Surrogate-model predictions

CdTe (F-43m), vacancy-mediated hafnium diffusion on the cadmium sublattice, zinc-blende, doubly negative by estimated r²SCAN => migration barrier 1.5 eV
ZnTe (F-43m), Zr_i migration, zinc-blende, net charge +4 by surrogate HSE06 => migration barrier 1.67 eV
ZrO2 (P2_1/c), Ge_i migration, monoclinic, doubly negative by surrogate r²SCAN => migration barrier 1.86 eV
TiO2 (I4_1/amd), vacancy-mediated fluorine diffusion on the oxygen sublattice, anatase, singly positive by estimated HSE06 => migration barrier 2.49 eV